## CaCuGa2Pb (I-4m2)
ML-DFT-r2SCAN results
width of the photon-energy range with hyperbolic dispersion: 0.000 eV

## B2ScTi (Pmc2_1)
ML-DFT-r2SCAN results
width of the photon-energy range with hyperbolic dispersion: 0.000 eV

## Mg8Pd2Rh (C2/m)
ML-DFT-r2SCAN results
width of the photon-energy range with hyperbolic dispersion: 0.000 eV

## Sr2Pt2Bi (C2/c)
ML-r²SCAN+rVV10 results
width of the photon-energy range with hyperbolic dispersion: 0.000 eV

## Al2Si2Th (P-3m1)
ML-DFT-r2SCAN results
width of the photon-energy range with hyperbolic dispersion: 0.346 eV

## Ga3PtSc2 (Fmmm)
ML-DFT-r2SCAN results
width of the photon-energy range with hyperbolic dispersion: 0.000 eV

## Ag9BaLa2 (R-3m)
ML-DFT-r2SCAN results
width of the photon-energy range with hyperbolic dispersion: 0.000 eV

## Ba3LaAl8 (R3m)
ML-DFT-r2SCAN results
width of the photon-energy range with hyperbolic dispersion: 0.000 eV

## C10Hf14N6Pd3Ta8 (P312)
ML-DFT-r2SCAN results
width of the photon-energy range with hyperbolic dispersion: 0.000 eV

## Ga5MoSr2 (I4/mmm)
ML-DFT-r2SCAN results
width of the photon-energy range with hyperbolic dispersion: 0.000 eV

## AgCa2F2O2 (P-4m2)
ML-DFT-r2SCAN results
width of the photon-energy range with hyperbolic dispersion: 1.337 eV

## Al16CaSb16Sr7 (P-3m1)
ML-DFT-r2SCAN results
width of the photon-energy range with hyperbolic dispersion: 0.053 eV

## CaMoGe (Pnma)
ML-DFT-r2SCAN results
width of the photon-energy range with hyperbolic dispersion: 0.000 eV

## AlPdSc (P6_3mc)
ML-DFT-r2SCAN results
width of the photon-energy range with hyperbolic dispersion: 0.000 eV

## CuNi5TbTi6Zn3 (Cmmm)
ML-DFT-r2SCAN results
width of the photon-energy range with hyperbolic dispersion: 0.000 eV

## CuIrMg4 (C2/m)
ML-DFT-r2SCAN results
width of the photon-energy range with hyperbolic dispersion: 0.000 eV